ML estimates for possibly hypothetical materials:

At the ML-r2SCAN level, the point defect V<sub>Ta</sub><sup>0</sup> in Ca<sub>6</sub>TaO<sub>8</sub> in Fm-3m (μ_Ta at the Ta-rich limit) shows an E<sub>f</sub> of 2.18 eV.
According to ML-r2SCAN, a neutral S vacancy in CsDySiS4 in P212121 (S-rich) has an E<sub>f</sub> of 2.85 eV.
According to ML-r2SCAN, the point defect V<sub>Ni</sub><sup>0</sup> in SrNiCu in Imma (μ_Ni at the Ni-rich limit) has an E<sub>f</sub> of 0.53 eV.
According to ML-r²SCAN+rVV10, the point defect V<sub>Hf</sub><sup>0</sup> in Cs<sub>2</sub>BeHfTe<sub>4</sub> in I-4 (μ_Hf at the Hf-rich limit) has an E<sub>f</sub> of 4.43 eV.
According to ML-r2SCAN, a neutral Ga vacancy in SrAu3Ga3 in Pmmn (Ga-rich) has an E<sub>f</sub> of 0.90 eV.
At the ML-r2SCAN level, the point defect V<sub>As</sub><sup>0</sup> in YSiAsO<sub>6</sub> in P312 (μ_As at the As-rich limit) shows an E<sub>f</sub> of 11.55 eV.
According to ML-r2SCAN, the point defect V<sub>Ti</sub><sup>0</sup> in Ti<sub>2</sub>NbPt<sub>9</sub> in P4/mmm (μ_Ti at the Ti-rich limit) has an E<sub>f</sub> of 1.79 eV.
At the ML-r²SCAN+rVV10 level, the point defect V<sub>Ag</sub><sup>0</sup> in AgBiTe<sub>2</sub> in R-3m (μ_Ag at the Ag-rich limit) shows an E<sub>f</sub> of 0.06 eV.
At the ML-r2SCAN level, the point defect V<sub>Tl</sub><sup>0</sup> in Tl<sub>2</sub>HfSi<sub>3</sub>O<sub>9</sub> in P6<sub>3</sub>/m (μ_Tl at the Tl-rich limit) shows an E<sub>f</sub> of 3.16 eV.
According to ML-r2SCAN, a neutral Bi vacancy in NaTi3Bi in Pm-3m (Bi-rich) has an E<sub>f</sub> of 3.77 eV.
At the ML-r2SCAN level, a neutral P vacancy in Ti2Ni12P7 in P-6 (P-rich) shows an E<sub>f</sub> of 1.68 eV.
At the ML-r2SCAN level, the point defect v<sub>Ni</sub><sup>0</sup> in VNiGa<sub>8</sub> in Pm-3m (μ_Ni at the Ni-rich limit) shows an E<sub>f</sub> of 1.97 eV.
According to ML-r2SCAN, the point defect V<sub>Ag</sub><sup>0</sup> in SrAg<sub>5</sub>Se<sub>4</sub> in Immm (μ_Ag at the Ag-rich limit) has an E<sub>f</sub> of 0.51 eV.
At the ML-r2SCAN level, the point defect V<sub>O</sub><sup>0</sup> in GdLuCu<sub>2</sub>O<sub>2</sub>S<sub>2</sub> in P4mm (μ_O at the O-rich limit) shows an E<sub>f</sub> of 6.52 eV.
At the ML-r2SCAN level, the point defect V<sub>O</sub><sup>0</sup> in Y<sub>3</sub>TeO<sub>7</sub> in Cmcm (μ_O at the O-rich limit) shows an E<sub>f</sub> of 2.26 eV.
According to ML-r2SCAN, the point defect V<sub>Cu</sub><sup>0</sup> in Cu<sub>2</sub>CdSnS<sub>4</sub> in I-42m (μ_Cu at the Cu-rich limit) has an E<sub>f</sub> of 0.63 eV.